Surrogate-model predictions

ML-estimated HSE06 run on monoclinic HfO2, Si at a site normally held by Hf immediately neighbouring Fe at an interstitial site (remark: shallow levels aren't counted) finished: +3/+2 transition level relative to the CBM (downward) = 3.84 eV
ML-HSE06 run on silicon, P_Si-Co_i complex finished: Fermi-level-dependent binding energy at the valence band's top = -0.53 eV
ML-estimated HSE06 run on zinc-blende SiGe, B atom occupying a Ge site next to Se replacing a Si atom, an ordered alloy (remark: shallow levels aren't counted) finished: ε(0/-1) referenced to the valence band edge = 0.97 eV
ML-estimated HSE06 run on β-Ga2O3, nearest-neighbor pair of hafnium on the gallium site and arsenic substituting for gallium finished: binding energy (positive if they attract) (As_Ga(0) + Hf_Ga(+1) → As_Ga–Hf_Ga(+1)) = 0.19 eV
ML-predicted HSE06 run on zinc-blende GaP, nearest-neighbour configuration of one Sb atom in place of a host Ga atom and Cd substituting for Ga finished: binding energy evaluated at the conduction band's bottom = 0.13 eV
estimated r2SCAN run on hexagonal La2O3, Bi(i) [+3] finished: energy barrier for diffusion (excluding formation) = 1.27 eV
surrogate r2SCAN run on zinc-blende ZnTe, C interstitial in charge state 0 finished: energy barrier for diffusion (excluding formation) = 0.65 eV
estimated HSE06 run on 3C-SiC, Cl_C-Nb_Si pair (remark: shallow levels aren't counted) finished: +2/+1 transition level relative to the CBM (downward) = 0.6 eV